ML estimates for known or invented materials (not calculations).

- amorphous Nb$_{0.5}$Zr$_{0.5}$O$_{1.37}$N$_{0.59}$/InP insulator-semiconductor interface: ML-r²SCAN with hybrid band edges (remark: a learned potential made the glass; this method failed a lab check) electron barrier height 0.9 eV
- amorphous MgO on Ge7Sn: ML-r²SCAN with hybrid band edges (remark: a learned potential made the glass; this method failed a lab check) electron barrier height 2.7 eV
- amorphous Sn$_{0.9}$P$_{0.1}$O$_{2.05}$/4H-SiC insulator-semiconductor interface: ML-r²SCAN with hybrid band edges (remark: a learned potential made the glass; this method failed a lab check) electron barrier height -1.8 eV
- amorphous TbPO$_{4}$/Ge insulator-semiconductor interface: ML-r²SCAN with hybrid band edges (remark: a learned potential made the glass; this method failed a lab check; 4f levels left out) electron barrier height 4.0 eV
- amorphous Pr$_{0.6}$Sc$_{0.4}$O$_{1.5}$/GaN insulator-semiconductor interface: ML-r²SCAN with hybrid band edges (remark: a learned potential made the glass; this method failed a lab check; 4f levels left out) electron barrier height 1.6 eV
- amorphous Ga$_{0.8}$Si$_{0.2}$O$_{1.16}$N$_{0.29}$/GaN insulator-semiconductor interface: ML-r²SCAN with hybrid band edges (remark: a learned potential made the glass; this method failed a lab check) electron barrier height 0.8 eV
- amorphous Er$_{0.6}$P$_{0.4}$O$_{1.9}$/4H-SiC insulator-semiconductor interface: ML-r²SCAN with hybrid band edges (remark: a learned potential made the glass; this method failed a lab check; 4f levels left out) electron barrier height 2.2 eV
- amorphous Si$_{0.8}$Ta$_{0.2}$O$_{2.1}$/Si insulator-semiconductor interface: ML-r²SCAN with hybrid band edges (remark: a learned potential made the glass; this method failed a lab check) electron barrier height 1.9 eV
- amorphous Ta0.7Y0.3O2.2 on SiGe3: ML-r²SCAN with hybrid band edges (remark: a learned potential made the glass; this method failed a lab check) electron barrier height 1.6 eV
- amorphous Sr$_{0.7}$Ga$_{0.3}$O$_{1.15}$/InGaSb$_{2}$ insulator-semiconductor interface: ML-r²SCAN with hybrid band edges (remark: a learned potential made the glass; this method failed a lab check) electron barrier height 2.1 eV
- amorphous Sc$_{0.7}$Ga$_{0.3}$O$_{1.5}$/MoTe$_{2}$ monolayer insulator-semiconductor interface: ML-r²SCAN with hybrid band edges (remark: a learned potential made the glass; this method failed a lab check) electron barrier height 1.8 eV
- amorphous Ba$_{0.6}$Sc$_{0.4}$Se$_{1.2}$/MoS$_{2}$ monolayer insulator-semiconductor interface: ML-r²SCAN with hybrid band edges (remark: a learned potential made the glass; this method failed a lab check) electron barrier height 2.5 eV
- amorphous Ti$_{0.5}$Ta$_{0.5}$O$_{1.93}$N$_{0.21}$/4H-SiC insulator-semiconductor interface: ML-r²SCAN with hybrid band edges (remark: a learned potential made the glass; this method failed a lab check) electron barrier height -0.3 eV
- amorphous La0.6Be0.4O1.3 on GaAs: ML-r²SCAN with hybrid band edges (remark: a learned potential made the glass; this method failed a lab check) electron barrier height 2.2 eV
- amorphous Sc$_{0.6}$Sn$_{0.4}$O$_{1.7}$/4H-SiC insulator-semiconductor interface: ML-r²SCAN with hybrid band edges (remark: a learned potential made the glass; this method failed a lab check) electron barrier height -0.6 eV
- amorphous La$_{0.8}$Sm$_{0.2}$O$_{1.5}$/4H-SiC insulator-semiconductor interface: ML-r²SCAN with hybrid band edges (remark: a learned potential made the glass; this method failed a lab check; 4f levels left out) electron barrier height 0.0 eV
- amorphous Hf$_{0.6}$Si$_{0.4}$O$_{1.22}$N$_{0.52}$/Ge$_{7}$Sn insulator-semiconductor interface: ML-r²SCAN with hybrid band edges (remark: a learned potential made the glass; this method failed a lab check) electron barrier height 2.9 eV
- amorphous Ge$_{0.8}$Si$_{0.2}$O$_{1.22}$N$_{0.52}$/GaN insulator-semiconductor interface: ML-r²SCAN with hybrid band edges (remark: a learned potential made the glass; this method failed a lab check) electron barrier height 1.1 eV
- amorphous Sc$_{2}$Si$_{2}$O$_{7}$/InGaP$_{2}$ insulator-semiconductor interface: ML-r²SCAN with hybrid band edges (remark: a learned potential made the glass; this method failed a lab check) electron barrier height 2.8 eV
- amorphous Sm0.7Sc0.3O1.5 on GaN: ML-r²SCAN with hybrid band edges (remark: a learned potential made the glass; this method failed a lab check; 4f levels left out) electron barrier height 1.4 eV
- amorphous Hf$_{0.9}$Sc$_{0.1}$O$_{1.95}$/4H-SiC insulator-semiconductor interface: ML-r²SCAN with hybrid band edges (remark: a learned potential made the glass; this method failed a lab check) electron barrier height 0.9 eV
- amorphous La$_{0.6}$Al$_{0.4}$O$_{1.5}$/MoTe$_{2}$ monolayer insulator-semiconductor interface: ML-r²SCAN with hybrid band edges (remark: a learned potential made the glass; this method failed a lab check) electron barrier height 2.9 eV
- amorphous Zn$_{0.8}$Si$_{0.2}$O$_{1.2}$/4H-SiC insulator-semiconductor interface: ML-r²SCAN with hybrid band edges (remark: a learned potential made the glass; this method failed a lab check) electron barrier height -1.0 eV
- amorphous Lu$_{0.5}$La$_{0.5}$O$_{0.91}$N$_{0.39}$/GaN insulator-semiconductor interface: ML-r²SCAN with hybrid band edges (remark: a learned potential made the glass; this method failed a lab check) electron barrier height 0.8 eV
- amorphous La$_{0.8}$Ti$_{0.2}$O$_{1.6}$/InGaAs$_{2}$ insulator-semiconductor interface: ML-r²SCAN with hybrid band edges (remark: a learned potential made the glass; this method failed a lab check) electron barrier height 2.9 eV
- amorphous Be0.6Hf0.4O1.4 on GaN: ML-r²SCAN with hybrid band edges (remark: a learned potential made the glass; this method failed a lab check) electron barrier height 2.3 eV
- amorphous Nd$_{0.6}$Sm$_{0.4}$O$_{1.5}$/4H-SiC insulator-semiconductor interface: ML-r²SCAN with hybrid band edges (remark: a learned potential made the glass; this method failed a lab check; 4f levels left out) electron barrier height -0.3 eV
- amorphous Ti$_{0.6}$Tb$_{0.4}$O$_{1.8}$/GaN insulator-semiconductor interface: ML-r²SCAN with hybrid band edges (remark: a learned potential made the glass; this method failed a lab check; 4f levels left out) electron barrier height 1.0 eV
- amorphous CaO/4H-SiC insulator-semiconductor interface: ML-r²SCAN with hybrid band edges (remark: a learned potential made the glass; this method failed a lab check) electron barrier height -0.6 eV
- amorphous Ge2Sc2O7 on InGaAs2: ML-r²SCAN with hybrid band edges (remark: a learned potential made the glass; this method failed a lab check) electron barrier height 2.3 eV
- amorphous La0.8Zn0.2O1.4 on GaN: ML-r²SCAN with hybrid band edges (remark: a learned potential made the glass; this method failed a lab check) electron barrier height 1.4 eV
- amorphous Nb$_{0.6}$Ti$_{0.4}$O$_{2.3}$/4H-SiC insulator-semiconductor interface: ML-r²SCAN with hybrid band edges (remark: a learned potential made the glass; this method failed a lab check) electron barrier height -0.2 eV